* NbAg3Po4 (P-43m): ML-G0W0 with spin-orbit coupling estimated VBM–CBM gap 1.29 eV
* cubic La2NiMnO6 (lanthanum nickel manganese oxide) (No. 225): ML-r²SCAN+U bulk modulus 185 GPa
* K8Zr2Te8Ir2Se3 (P21/c), (110) surface: ML-r2SCAN meta-GGA surface energy per unit area 0.27 J m⁻²
* antimony/InGaAs2(110) metal-semiconductor junction: ML-r2SCAN meta-GGA γ_int 0.51 J m⁻²